Output of a DFT surrogate for known or invented materials.

According to ML-r2SCAN+U and HSE06, TiLi4Na4O6 (P-1) has a reflectance below the gap of 0.0615.